At the ML-r2SCAN+rVV10 level, a Fe(110) coating on BeO(11$\bar{2}$0) (remark: this method failed a lab check) shows an interfacial cleavage energy of 1.10 J/m2. According to ML-r2SCAN+rVV10, an AgMg(110) coating on YPO$_4$(100) (remark: this method failed a lab check) has an interfacial cleavage energy of 0.81 J/m2. At the ML-r2SCAN+rVV10 level, CuAu(101) on Li3PO4(010) (lithiophosphate structure) (remark: this method failed a lab check) shows an interfacial cleavage energy of 0.57 J/m2. According to ML-r2SCAN+rVV10, Pt(111) on LaOBr(001) (matlockite structure) (remark: this method failed a lab check) has an interfacial cleavage energy of 0.49 J/m2. According to ML-r2SCAN+rVV10, a Sr(001) coating on YF$_3$(111) (remark: this method failed a lab check) has an interfacial cleavage energy of 0.72 J/m2. According to ML-r2SCAN+rVV10, Ta(110) on VC(110) (rock salt structure) (remark: this method failed a lab check) has an interfacial cleavage energy of 5.74 J/m2. At the ML-r2SCAN+rVV10 level, a Ta(110) coating on ZnO(10$\bar{1}$0) (remark: this method failed a lab check) shows an interfacial cleavage energy of 2.77 J/m2. According to ML-r2SCAN+rVV10, an Ir(001) coating on MoO$_2$(010) (remark: this method failed a lab check) has an interfacial cleavage energy of 2.32 J/m2. At the ML-r2SCAN+rVV10 level, a K(110) coating on Mo-terminated SrMoO$_3$(001) (remark: this method failed a lab check) shows an interfacial cleavage energy of 1.04 J/m2. At the ML-r2SCAN+rVV10 level, a Ru(0001) coating on Pd$_2$Si(10$\bar{1}$1) (remark: this method failed a lab check) shows an interfacial cleavage energy of 3.53 J/m2. At the ML-r2SCAN+rVV10 level, a Cu(111) coating on TiSi-terminated Ti$_5$Si$_3$(10$\bar{1}$1) (remark: this method failed a lab check) shows an interfacial cleavage energy of 3.13 J/m2. At the ML-r2SCAN+rVV10 level, a CuZn(110) coating on PdSi(011) (remark: this method failed a lab check) shows an interfacial cleavage energy of 2.49 J/m2. According to ML-r2SCAN+rVV10, a CuAu(101) coating on C-terminated WC(0001) (remark: this method failed a lab check) has an interfacial cleavage energy of 3.34 J/m2. At the ML-r2SCAN+rVV10 level, a Bi(0001) coating on PdCoO$_2$(01$\bar{1}$1) (remark: this method failed a lab check) shows an interfacial cleavage energy of 1.10 J/m2. According to ML-r2SCAN+rVV10, a Tl(0001) coating on YAlO$_3$(010) (remark: this method failed a lab check) has an interfacial cleavage energy of 1.22 J/m2. According to ML-r2SCAN+rVV10, Bi(0001) on Mo2C(101) (ζ-Fe2N structure) (remark: this method failed a lab check) has an interfacial cleavage energy of 1.73 J/m2. At the ML-r2SCAN+rVV10 level, an Ag(111) coating on Ta$_3$N$_5$(011) (remark: this method failed a lab check) shows an interfacial cleavage energy of 0.97 J/m2. At the ML-r2SCAN+rVV10 level, a Pt$_3$Sn(111) coating on V$_2$C(110) (remark: this method failed a lab check) shows an interfacial cleavage energy of 4.09 J/m2. According to ML-r2SCAN+rVV10, a V(110) coating on 4H-structured SiC(11$\bar{2}$0) (remark: this method failed a lab check) has an interfacial cleavage energy of 4.39 J/m2. At the ML-r2SCAN+rVV10 level, an Ir(111) coating on WSi$_2$(101) (remark: this method failed a lab check) shows an interfacial cleavage energy of 4.60 J/m2. According to ML-r2SCAN+rVV10, a Co(0001) coating on V$_2$O$_5$(001) (remark: this method failed a lab check) has an interfacial cleavage energy of 1.27 J/m2. According to ML-r2SCAN+rVV10, a Cd(0001) coating on MoO$_2$(010) (remark: this method failed a lab check) has an interfacial cleavage energy of 0.62 J/m2. According to ML-r2SCAN+rVV10, Ag(111) on IrO2(100) (rutile structure) (remark: this method failed a lab check) has an interfacial cleavage energy of 1.77 J/m2. At the ML-r2SCAN+rVV10 level, a Sr(111) coating on C54-structured TiSi$_2$(001) (remark: this method failed a lab check) shows an interfacial cleavage energy of 1.66 J/m2. At the ML-r2SCAN+rVV10 level, a NiAl(110) coating on PbF$_2$(110) (remark: this method failed a lab check) shows an interfacial cleavage energy of 0.74 J/m2. According to ML-r2SCAN+rVV10, a Zn(0001) coating on rutile-structured GeO$_2$(101) (remark: this method failed a lab check) has an interfacial cleavage energy of 0.80 J/m2. At the ML-r2SCAN+rVV10 level, Ni(001) on TiSi-ended Ti5Si3(0001) (Mn5Si3 structure) (remark: this method failed a lab check) shows an interfacial cleavage energy of 4.57 J/m2. At the ML-r2SCAN+rVV10 level, Os(0001) on Nb2O5(100) (B-type pentoxide structure) (remark: this method failed a lab check) shows an interfacial cleavage energy of 1.46 J/m2. According to ML-r2SCAN+rVV10, an Ir(001) coating on Mo-terminated Mo$_3$Si(110) (remark: this method failed a lab check) has an interfacial cleavage energy of 5.74 J/m2. At the ML-r2SCAN+rVV10 level, a Re(0001) coating on HfC(110) (remark: this method failed a lab check) shows an interfacial cleavage energy of 5.14 J/m2. According to ML-r2SCAN+rVV10, a Pt$_3$Sn(111) coating on IrO$_2$(101) (remark: this method failed a lab check) has an interfacial cleavage energy of 2.14 J/m2. According to ML-r2SCAN+rVV10, a Pb(111) coating on ZrN(001) (remark: this method failed a lab check) has an interfacial cleavage energy of 1.27 J/m2.